Machine-learning estimates for known or invented materials (not calculations).

ML-DFT-r2SCAN run on Al2Ga2GeC4 in No. 186 finished: tensile modulus = 297 GPa
ML-DFT-r2SCAN run on Ga3As4Mg2 in Amm2 finished: tensile modulus = 75 GPa
ML-r²SCAN+rVV10 run on Pd7WSe16 in No. 148 finished: tensile modulus = 68 GPa
ML-DFT-r2SCAN run on ZrPd8Sn2 in No. 12 finished: tensile modulus = 113 GPa